Surrogate-model predictions

* cubic LaTe(100)/orthorhombic Ga(001): ML-r2SCAN+rVV10 interface separation energy 1.37 J/m2
* cubic Co(100)/tetragonal CuAl$_{2}$(110): ML-r2SCAN+rVV10 interface separation energy 4 J/m2